{"compound": "Sn", "space_group": "I4_1/amd", "system": "single barium impurity atom", "method": "ML-r²SCAN", "ΔH_sol (elemental solute reference) [eV]": -1.16}
{"compound": "BaSi6N8(010) surface", "space_group": "Imm2", "system": "from the bulk band edges", "method": "ML-r²SCAN", "VBM depth below vacuum [eV]": 5.90}